Estimates, from a fitted model

For each compound: ML-estimated shear modulus [GPa]; ML-estimated thermal conductivity [W/(m K)]
LiBi3(ClS2)2: 18.6 0.73
FeYb2O4: 52 4.49
GdAl: 38.7 10.5
monoclinic SrBeP4O12 (space group P21/c): 36.5 2.25
cubic Fe0.98Ni0.02 (space group Im-3m): 78 75
silicon monotelluride: 18.9 3.89
Zn0.74Fe0.18Mg0.068Ba0.012Al2O4: 101 6.9
W3C2: 191 21.3
Mn2NB2 (space group Cmmm): 138 22.8
Bi0.8W0.2: 18.8 2.12
ErTm2Zn5: 41.3 19.7
Co4Si8N6O11: 62 6.3
Dy2O2.4S0.6: 72 6.0
Lu2V4Zn11: 58 23.4
Nb0.98Pr0.02: 33.8 34.7
MnMg0.1Cd0.9Te2: 12.9 1.73